rhombohedral Th3N4(0001)/rhombohedral Ba3As2O8(0001) junction
functional: ML-r²SCAN+rVV10 with HSE06 band edges
band offset VBM(Th3N4) − VBM(Ba3As2O8): 3.5 eV

cubic NaBr(100)/rhombohedral InGaZnO4(11-20) junction
functional: ML-r²SCAN+rVV10 with HSE06 band edges
band offset VBM(NaBr) − VBM(InGaZnO4): -0.2 eV

I4/mmm CaO2(001) on Cmcm YBO3(100)
functional: ML-r²SCAN+rVV10 with HSE06 band edges
band offset VBM(CaO2) − VBM(YBO3): 0.7 eV

orthorhombic Zn2SnO4(001) [spinel (100)]/rhombohedral InF3(10-14) junction
functional: ML-r²SCAN+rVV10 with HSE06 band edges
band offset VBM(Zn2SnO4) − VBM(InF3): 2.9 eV

monoclinic Cu2SiS3(010)/cubic AlAs(110) junction
functional: ML-r²SCAN+rVV10 with HSE06 band edges
band offset VBM(Cu2SiS3) − VBM(AlAs): 0.1 eV

Pnma Nd2S3(100) on Pnma LaInO3(100)
functional: ML-r²SCAN+rVV10 with HSE06 band edges
remark: 4f levels left out
band offset VBM(Nd2S3) − VBM(LaInO3): 1.6 eV

orthorhombic MoO3(100)/orthorhombic SrSi6N8(100) junction
functional: ML-r²SCAN+rVV10 with HSE06 band edges
band offset VBM(MoO3) − VBM(SrSi6N8): -1.6 eV

trigonal Si3N4(10-10)/c-BN(110) junction
functional: ML-r²SCAN+rVV10 with HSE06 band edges
band offset VBM(Si3N4) − VBM(BN): 0.4 eV

orthorhombic BaTiO3(010)/cubic PbSe(110) junction
functional: ML-r²SCAN+rVV10 with HSE06 band edges
band offset VBM(BaTiO3) − VBM(PbSe): -2.8 eV

cubic C(100)/hexagonal Si3N4(0001) junction
functional: ML-r²SCAN+rVV10 with HSE06 band edges
band offset VBM(C) − VBM(Si3N4): 1.0 eV

Pmc21 InGaN2(100) [wurtzite (11-20)] on Fd-3m MgAl2O4(110)
functional: ML-r²SCAN+rVV10 with HSE06 band edges
band offset VBM(InGaN2) − VBM(MgAl2O4): 2.1 eV

orthorhombic CsS(011)/β-Zr2N2S(0001) junction
functional: ML-r²SCAN+rVV10 with HSE06 band edges
band offset VBM(CsS) − VBM(Zr2N2S): 0.9 eV

trigonal Hf2N2S(0001)/tetragonal BaS3(100) junction
functional: ML-r²SCAN+rVV10 with HSE06 band edges
band offset VBM(Hf2N2S) − VBM(BaS3): 0.2 eV

tetragonal ZrO2(001)/orthorhombic SrCaGe(001) junction
functional: ML-r²SCAN+rVV10 with HSE06 band edges
band offset VBM(ZrO2) − VBM(SrCaGe): -4.7 eV

cubic NaBr(100)/tetragonal TeO2(100) junction
functional: ML-r²SCAN+rVV10 with HSE06 band edges
band offset VBM(NaBr) − VBM(TeO2): 0.3 eV

orthorhombic PdSe2(001)/cubic CdS(110) junction
functional: ML-r²SCAN+rVV10 with HSE06 band edges
band offset VBM(PdSe2) − VBM(CdS): 1.3 eV

loellingite FeAs2(001)/tetragonal CdZnTe2(100) [zincblende (110)] junction
functional: ML-r²SCAN+rVV10 with HSE06 band edges
band offset VBM(FeAs2) − VBM(CdZnTe2): 0.1 eV

rhombohedral Sb2Te3(0001)/tetragonal LuVO4(100) junction
functional: ML-r²SCAN+rVV10 with HSE06 band edges
band offset VBM(Sb2Te3) − VBM(LuVO4): 3.7 eV

rhombohedral AgScO2(0001)/cubic SnTe(100) junction
functional: ML-r²SCAN+rVV10 with HSE06 band edges
band offset VBM(AgScO2) − VBM(SnTe): -1.2 eV

I-42m Cu2CdGeSe4(103) on P3m1 CuScS2(11-20)
functional: ML-r²SCAN+rVV10 with HSE06 band edges
band offset VBM(Cu2CdGeSe4) − VBM(CuScS2): 0.2 eV

cubic La2O3(110)/α-CdP2(010) junction, fit 2
functional: ML-r²SCAN+rVV10 with HSE06 band edges
band offset VBM(La2O3) − VBM(CdP2): -2.2 eV

P4/nmm PrOI(001) on F-43m TiPtGe(110)
functional: ML-r²SCAN+rVV10 with HSE06 band edges
remark: 4f levels left out
band offset VBM(PrOI) − VBM(TiPtGe): -2.8 eV

cubic RbCaF3(100)/tetragonal Sr3Ti2O7(001) junction
functional: ML-r²SCAN+rVV10 with HSE06 band edges
band offset VBM(RbCaF3) − VBM(Sr3Ti2O7): -3.8 eV

P-3m1 SrMg2As2(10-11) on Pca21 Bi2MoO6(100)
functional: ML-r²SCAN+rVV10 with HSE06 band edges
band offset VBM(SrMg2As2) − VBM(Bi2MoO6): 2.7 eV